| Crystal | Symmetry | Method | Plasma frequency [eV] |
|---|---|---|---|
| tetragonal NbNi<sub>15</sub>Co<sub>4</sub> | P4/mmm | ML-DFT (r2SCAN) | 3.4 |